| Formula | Functional | Remark | Young's modulus [GPa] |
|---|---|---|---|
| amorphous Si79Al12Zr9 oxynitride with 68% N | ML-r²SCAN+rVV10 | a learned potential made the glass | 192 |